{"formula": "W3Nb on amorphous ZrO2", "xc": "ML-r²SCAN", "remark": "a learned potential made the glass", "unrelaxed W_ad [J m-2]": 3.28}
{"formula": "Se₃CrO₈", "sg": "C2/m, monoclinic", "xc": "ML-r²SCAN+U+rVV10", "G-modulus [GPa]": 23.9}
{"formula": "body-centered cubic niobium metal", "case": "Se in dilute solid solution", "xc": "ML-r²SCAN", "solution energy referenced to the solute's elemental chemical potential [eV]": -0.81}
{"formula": "SrSnO₃/NaTaO₃ interface, (001) orientation, at the in-plane lattice constant of PbHf₀.₇₅Sn₀.₂₅O₃", "xc": "an ML model of a dielectric-dependent hybrid+SOC", "remark": "this method failed a lab check", "band offset VBM(SrSnO₃) − VBM(NaTaO₃) [eV]": -0.53}
{"formula": "CsSnSb", "sg": "P3m1", "case": "Cs migration by the vacancy mechanism, path: the easiest", "xc": "ML-r²SCAN on a learned potential's paths", "migration energy barrier [eV]": 0.46}
{"formula": "Sc6ZrN7", "sg": "C2/m", "xc": "ML-r²SCAN", "electrical resistivity at 300 K [μΩ cm]": 14.5}
{"formula": "Mg₃V on an a-HfO₂ substrate", "xc": "ML-r²SCAN", "remark": "a learned potential made the glass; this method failed a lab check", "effective work function of the metal on the dielectric [eV]": 3.29}
{"formula": "LuNbB₄", "sg": "Imm2, orthorhombic", "xc": "ML-r²SCAN", "estimated VBM–CBM gap [eV]": 0.00}